Formula; Space group; System; Method; Remark; Result
Zn2BiO2N(310) slab; Cmc21; from the bulk band edges; ML-HSE06; -; ionization energy 5.86 eV
Ta6BiO(221) slab; Pm-3; -; ML-r²SCAN; -; WF 3.81 eV
Sc4AlN5; I4/m; -; ML-r²SCAN; -; direction-averaged coefficient of linear thermal expansion (CLTE) at 300 K 8.8 ppm/°C
CuAlSnSe4; I-4; Co on Sn's site; ML-r2SCAN+rVV10 with HSE06 band edges; further charges may be stable; (-/0) charge transition level above the VBM 0.56 eV